Task: estimate the ML-r2SCAN meta-GGA result for the (001) surface of MnGa2SiN4 (space group P4/mmm).
Answer: surface formation energy 1.16 J/m2

Task: estimate the ML-HSE06 hybrid DFT result for a vacancy on the germanium sublattice (V_Ge) in Li2CuGeO4 (space group I-42m) (remark: further charges may be stable).
Answer: trap level E_t − E_v (1+/0) 1.13 eV

Q: What does ML-r²SCAN+rVV10 with HSE06 band edges give for a MgBe2N2(10-11) [P-3m1]/InP(111)B [F-43m] junction?
A: The valence band offset ΔE_v (positive if lower in InP) is -0.57 eV.

Q: What does ML-RPBE give for the (111) facet of TiZnAg2 (space group P4/mmm)?
A: The adsorption energy of atomic hydrogen at the GGA-RPBE level is -0.37 eV.